{"compound": "BaSc₃Pt₄", "space_group": "P4/mmm", "method": "ML-DFT-r2SCAN", "L* value": 77.2}
{"compound": "MgBeFe4O8", "space_group": "R3m", "method": "ML-r2SCAN+U shifted to the HSE06 gap", "ideal solar cell efficiency for a 0.5 μm thick absorber with direct absorption only [%]": 1.7}